ML-r²SCAN gives the (010) surface of Y2AgSe (space group Cmcm) a surface energy per unit area of 0.57 J/m2.